Task: estimate the ML-r2SCAN+rVV10 shifted to the HSE06 gap result for CsNaCeCl6 [P-31c].
Answer: long-wavelength index of refraction 1.66

Q: What does ML-r²SCAN give for trigonal HfTa8Pt8AuAl9 [No. 157]?
A: The cohesive energy is 6.40 eV/atom.

Q: What does ML-r2SCAN shifted to the HSE06 gap give for tetragonal YSb2O4Cl [No. 90]?
A: The threshold energy for direct absorption of 1 per micrometer is 3.33 eV.

Q: What does ML-r2SCAN+rVV10 with HSE06 band edges give for Dy2O3(110)/InVO4(011), coincidence cell 2 (remark: 4f levels left out)?
A: The conduction band offset E_c(Dy2O3) − E_c(InVO4) is 2.06 eV.

Task: estimate the ML-HSE06 result for monoclinic C7H9PdMo3N5O10 [No. 11].
Answer: estimated lowest direct bandgap 2.89 eV

Q: What does ML-r2SCAN+rVV10 give for KSbMgBr6 [Pc]?
A: The heat of formation with spin-orbit effects included is -1.30 eV/atom.

Q: What does ML-r2SCAN+rVV10 give for tetragonal MoO2(001) on NbSi2(10-10), coincidence cell 3?
A: The CPD is 0.68 eV.

Q: What does ML-r2SCAN+rVV10 give for Hf(0001) on monoclinic HfZrO4(001) [ferroelectric hafnia (100)]?
A: The interface dipole Δ is 0.56 eV.